Machine-learning estimates, not calculations

formula & theory & remark & W_sep [J/m2] \\
\hline
R-3m Ti5Al2C3(0001) on R-3c TeO3(01-12) & ML-estimated r2SCAN+rVV10 & this method failed a lab check: work of separation & 10.31 \\
Pm-3m Ba3SnO(111) on P-3m1 Sc2C(10-10) & ML-estimated r2SCAN+rVV10 & - & 1.59 \\
R3̄m LiRhO₂(101̄4) deposited on P4̄m2 AlInAs₂(100) [zincblende (110)] & ML-estimated r2SCAN+rVV10 & - & 2 \\
I4/mcm Ta₂Si(112) deposited on P4/mmm NbRu(101) & ML-estimated r2SCAN+rVV10 & - & 4.48 \\
P6/mmm YGa₂(0001) deposited on I4/mmm BaO₂(110) & ML-estimated r2SCAN+rVV10 & this method failed a lab check: work of separation & 4.64 \\
P63/mmc Ru(10-11) on P-6m2 MoP(10-11) & ML-estimated r2SCAN+rVV10 & - & 4.88 \\
P42/n Hf3Ge(100) on R-3m NaLuS2(10-14) & ML-estimated r2SCAN+rVV10 & this method failed a lab check: work of separation & 1.54 \\
P63/mmc NiAs(10-10) on R-3c Al2O3(01-12) & ML-estimated r2SCAN+rVV10 & this method failed a lab check: work of separation & 0.44 \\
Fm-3m Cu(100) on P-3m1 MgAl2C2(10-11) & ML-estimated r2SCAN+rVV10 & this method failed a lab check: work of separation & 2.01 \\
P4/nmm BaZrN₂(001) deposited on Fm3̄m PbS(110) & ML-estimated r2SCAN+rVV10 & - & 0.65 \\
Fm-3m Pt(100) on P63/mmc Tc(10-11) & ML-estimated r2SCAN+rVV10 & - & 5.64 \\
Pm-3m NdB6(111) on F-43m InP(110) & ML-estimated r2SCAN+rVV10 & this method failed a lab check: work of separation & 0.88 \\